Rough figures, taken from calculations and perturbed at random.

If you need the lowest calculated energy vs. the NN pair (charge +1, separation 3.26 Å) for F(O)–Zr(Hf) in ferroelectric orthorhombic hafnium oxide, approximate r²SCAN gives about 0.2 eV.
What does approximate r²SCAN give for the lowest calculated energy vs. the NN pair (charge -1, separation 4.02 Å) of N(O)–Ti(Hf) in baddeleyite-type hafnium oxide? about 0.2 eV.
Approximate r²SCAN puts the lowest calculated energy vs. the NN pair (charge +1, separation 4.78 Å) for Mg(In)–V(O) in bixbyite indium oxide at about 0.60 eV.
The short answer is that the approximate r²SCAN lowest calculated energy vs. the NN pair (charge -2, separation 4.43 Å) for Ga(Hf)–N(O) in monoclinic ordered Hf0.5Zr0.5O2 (Pc, ordered mixed crystal) is about 0.16 eV.
The lowest calculated energy vs. the NN pair (charge -3, separation 4.0 Å) for C(O)–Y(Hf) in polar orthorhombic hafnium oxide (Pca2_1), according to approximate r²SCAN, is -0.48 eV.
Evaluating the lowest calculated energy vs. the NN pair (charge 0, separation 3.96 Å) for F(O)–Y(Zr) in baddeleyite (zirconia) with approximate r²SCAN gives 0.52 eV.
For reference, the approximate r²SCAN lowest calculated energy vs. the NN pair (charge 0, separation 4.49 Å) for N(O)–Ta(Hf) in monoclinic hafnium oxide (P2_1/c) is about 0.22 eV.
The approximate r²SCAN number for the lowest calculated energy vs. the NN pair (charge 0, separation 4.5 Å) of Be(Ga)–Si(Ga) in gallium nitride is about 0.00 eV.
If approximate r²SCAN is used for N(O)–V(O) in rhombohedral perovskite lanthanum aluminate, the resulting lowest calculated energy vs. the NN pair (charge +1, separation 4.93 Å) is about 0.21 eV.
Approximate r²SCAN lowest calculated energy vs. the NN pair (charge 0, separation 3.98 Å) for Cl(S)–Ta(Mo) in 2H-molybdenum disulfide: about 0.1 eV.
The predicted lowest calculated energy vs. the NN pair (charge -1, separation 5.28 Å) for Ta(W)–V(Se) in 2H-tungsten diselenide, using approximate r²SCAN, is about 0.15 eV.
Within approximate r²SCAN, the lowest calculated energy vs. the NN pair (charge -3, separation 4.63 Å) for C on O's site next to Ga on Zr's site in monoclinic ZrO2 (P21/c) comes to 0.25 eV.
With the approximate r²SCAN functional, the lowest calculated energy vs. the NN pair (charge 0, separation 4.41 Å) for Al on Ge's site next to As on Ge's site in rutile GeO2 (P42/mnm) works out to about 0.0 eV.
